Machine-learning estimates, not calculations

When SrBi$_{2}$Ta$_{2}$O$_{9}$(100) covered by CoPt(100) is calculated with ML-predicted r2SCAN+rVV10 (remark: this method failed a lab check: work of separation), the interfacial work of separation is 2.1 J m⁻².
When Pm-3m FeNi3(111) on Pm-3m SmRh(111) is calculated with ML-predicted r2SCAN+rVV10, the interfacial work of separation is 3.4 J m⁻².
When Im-3m V(110) on R3c BaB2O4(11-20) is calculated with ML-predicted r2SCAN+rVV10 (remark: this method failed a lab check: work of separation), the interfacial work of separation is 1.22 J m⁻².
We ran ML-predicted r2SCAN+rVV10 on ScVO$_{4}$(101) covered by cubic C(111) and found that its interfacial work of separation is 1.66 J m⁻².
We ran ML-predicted r2SCAN+rVV10 on P-3m1 Mg3Sb2(10-11) on P63mc PbI2(0001) and found that its interfacial work of separation is 0.25 J m⁻².
We ran ML-predicted r2SCAN+rVV10 on SrS(100) covered by CaO(100) and found that its interfacial work of separation is 0.46 J m⁻².
We ran ML-predicted r2SCAN+rVV10 on ZnWO$_{4}$(010) covered by MgO(100) and found that its interfacial work of separation is 0.61 J m⁻².
When Pnnm Ti2Se(100) on Pm-3m Ca3BiN(110) is calculated with ML-predicted r2SCAN+rVV10 (remark: this method failed a lab check: work of separation), the interfacial work of separation is 1.1 J m⁻².